Machine-learning estimates for real and hypothetical materials (not first-principles results):

[ML-DFT (r2SCAN)] tetragonal GaSi2GePt8 (space group P4/mmm, no. 123): R(650 nm) = 58.9 %
[ML-r2SCAN+rVV10] rhombohedral Hg5Te4Sb (space group R3m, no. 160): R(650 nm) = 42.2 %
[ML-DFT (r2SCAN)] tetragonal intermetallic CaAg4In8 (space group I4/mmm, no. 139): R(650 nm) = 78.0 %
[ML-DFT (r2SCAN)] tetragonal intermetallic MnCo2Al5 (space group P4/mmm, no. 123): R(650 nm) = 49.8 %
[ML-DFT (r2SCAN)] tetragonal ordered HfMn2Al0.5Ga1.5VCu2 (space group P-4m2, no. 115): R(650 nm) = 52.3 %
[ML-DFT (r2SCAN)] orthorhombic intermetallic Ba4IrAg2 (space group Pmm2, no. 25): R(650 nm) = 46.5 %
[ML-r2SCAN+rVV10] monoclinic PtCoO4 (platinum cobalt oxide) (space group C2/m, no. 12): R(650 nm) = 26.0 %
[ML-DFT (r2SCAN)] monoclinic ordered Ta0.875Nb0.125Cr (space group C2/m, no. 12): R(650 nm) = 53.3 %
[ML-DFT (r2SCAN)] orthorhombic intermetallic LaAuIn (space group Pnma, no. 62): R(650 nm) = 54.2 %
[ML-DFT (r2SCAN)] Y3FZn3Cu2 (space group P-62m): R(650 nm) = 53.4 %
[ML-DFT (r2SCAN)] tetragonal Sr2PdIr3As4 (strontium palladium iridium arsenide) (space group P-4m2, no. 115): R(650 nm) = 55.4 %
[ML-DFT (r2SCAN)] tetragonal intermetallic NbCu2Hg2 (space group I4/mmm, no. 139): R(650 nm) = 56.6 %